Y6In2Sn4Ge (space group Pm-3m) was studied in ML-r²SCAN, where its ω_p equals 3.56 eV.

Within ML-r²SCAN, LuAgSn (space group P63mc) is found to have an ω_p of 2.11 eV.

ZrGa4Ir (space group F-43m) was studied in ML-r²SCAN, where its ω_p equals 3.76 eV.

ZrIr3B4 (space group P63/m) was studied in ML-r²SCAN, where its ω_p equals 2.86 eV.

AlVCo4 (space group C2/m) was studied in ML-r²SCAN, where its ω_p equals 3.46 eV.

Within ML-r²SCAN, Ca2Al3FeSi2 (space group I4/mmm) is found to have an ω_p of 2.59 eV.

NbRu (space group P4/nmm) was studied in ML-r²SCAN, where its ω_p equals 5.37 eV.

Within ML-r²SCAN, ScPtCu2 (space group I4/mmm) is found to have an ω_p of 4.97 eV.

Within ML-r²SCAN, Ir2TaO6 (space group P42/mnm) is found to have an ω_p of 1.73 eV.

Within ML-r²SCAN, Zr2Ti3Ni2 (space group C2/m) is found to have an ω_p of 2.37 eV.

Within ML-r²SCAN, Y2Np2Ga2AgAu (space group P21/m) is found to have an ω_p of 1.87 eV.

Within ML-r²SCAN, LaCr3Sb7 (space group R-3c) is found to have an ω_p of 1.82 eV.

Ba2SrZn6 (space group I4/mcm) was studied in ML-r²SCAN, where its ω_p equals 3.53 eV.

Sn2RhS (space group Cmcm) was studied in ML-r²SCAN, where its ω_p equals 3.57 eV.

Tm2PbTe (space group I41/amd) was studied in ML-r²SCAN, where its ω_p equals 2.21 eV.

ScHfZrRu (space group P4mm) was studied in ML-r²SCAN, where its ω_p equals 3.53 eV.

TaRu3 (space group Pmmn) was studied in ML-r²SCAN, where its ω_p equals 4.66 eV.

Within ML-r²SCAN, Ti2GeO2 (space group P1) is found to have an ω_p of 2.28 eV.

YPt2Sn2 (space group I4/mmm) was studied in ML-r²SCAN, where its ω_p equals 5.23 eV.

Ca5MgCu (space group P4/mmm) was studied in ML-r²SCAN, where its ω_p equals 3.35 eV.

Within ML-r2SCAN+rVV10, Ca2PdCu (space group R3m) is found to have an ω_p of 4.59 eV.

Within ML-r²SCAN, YIn4SnSe (space group I4/mmm) is found to have an ω_p of 5.05 eV.

Within ML-r²SCAN, Ni2P (space group Pnma) is found to have an ω_p of 3.83 eV.

Ca3Zn2Tc3Au3 (space group P63mc) was studied in ML-r²SCAN, where its ω_p equals 2.39 eV.